Machine-learning estimates, not calculations

zinc-blende GaAs, one Mo atom in place of a host Ga atom directly beside the B_Ga substitutional defect / ML-estimated HSE06 (remark: shallow levels aren't counted) / E(+1/0) − E_VBM: 0.74 eV
alpha-Al2O3, complex of one Be atom in place of a host Al atom and Ge substituting for Al at nearest-neighbour separation / ML-predicted HSE06 (remark: shallow levels aren't counted) / thermodynamic +2/+1 level above the valence band: 0.46 eV
rhombohedral LaAlO3 [R-3c], Hf on Al's site next to Li on La's site / surrogate HSE06 (remark: shallow levels aren't counted) / ε(0/-1) above the valence band maximum: 0.56 eV
wurtzite GaN, vacant Ga site beside Mo replacing a Ga atom / ML-HSE06 (remark: shallow levels aren't counted) / position of the -1/-2 level above the VBM: 2.69 eV